Estimated by a model fitted to DFT

I4/mmm K2UO4(001) on Fm-3m RbCl(100) was studied in estimated r2SCAN+rVV10, where its work of separation W_sep equals 0.2 J m⁻².
orthorhombic CoGe2(110) covered by cubic Fe4N(111) was studied in estimated r2SCAN+rVV10, where its work of separation W_sep equals 3.9 J m⁻².